Estimates, from a fitted model

Table. ML-estimated band gap energy [eV].
Sr2MnZn2P2O2 (I4/mmm, No. 139) | 1.34
Cs1.97Rb0.03AgBiF6 | 3.58
Sn0.95Zr0.05O2 | 3.98
Cs2AgBiF6 | 3.58
HfS1.28Se0.72 | 1.64
YZn0.85Ni0.15AsO | 1.35
GaN0.8As0.2 | 1.93
Na2K2GeS4 | 3.31